{"formula": "interface of KTaO3 with SrZrO3, pseudomorphic on BiAl0.25Sc0.75O3(001)", "xc": "an ML model of a dielectric-dependent hybrid+SOC", "remark": "this method failed a lab check", "VBO (KTaO3 − SrZrO3) [eV]": 0.24}
{"formula": "solid solution of barium in molybdenum at a temperature of 800 K", "xc": "ML-DFT-r2SCAN", "grain boundary segregation free energy [eV]": -2.51}